Values estimated by a neural network for known or invented materials.

[ML-r2SCAN] Zn2CdGeTe3S (Cm): electronic permittivity by r2SCAN = 9.8
[ML-r2SCAN+rVV10 with HSE06 band edges] monolayer PbI2 on Nb2CS2 (remark: this method failed a lab check): electron barrier = 1.57 eV
[ML-HSE06+SOC] Al0.9375In0.0625As/AlAs heterojunction on a (110) AlAs0.9375P0.0625 substrate (remark: this method failed a lab check): electron barrier from the first layer into the second = -0.01 eV
[ML-r2SCAN] Tl2OsO5 (Pnma): bulk modulus = 31.7 GPa
[ML-r2SCAN+rVV10 with HSE06 band edges] Ta(110)/Mg-terminated cubic perovskite-type KMgF3(001) stack: electron barrier = 3.54 eV
[ML-r2SCAN] KLuSiS4 (P21): bulk modulus = 26.1 GPa
[ML-r2SCAN with HSE06's shift] melt-quenched amorphous Si26.7Zr9.9O43.7N19.7 (remark: a learned potential made the glass; this method failed a lab check): predicted Tauc gap = 4.05 eV
[ML-r2SCAN] NaSr4SiSe4 (Pban), neutral selenium monovacancy (V_Se), Se-rich limit: formation energy = 4.85 eV
[ML-r2SCAN] NaPdGaF6 (P-31c), at 300 K: isotopically pure lattice thermal conductivity = 3.3 W/(m K)
[ML-RPBE] ordered CsSn0.5Ge0.5 (I-4c2), (001) slab: adsorption energy of N by RPBE = 0.97 eV
[ML-r2SCAN] CdZn2SiAs2S2 (P-4m2): shear modulus = 34.1 GPa
[an ML model of the study of adsorption in HSE06 (starting from r2SCAN's structures)] Ti7Rh2Zn11 (Cmcm), (010) slab: adsorption energy of OH by HSE06 = -1.57 eV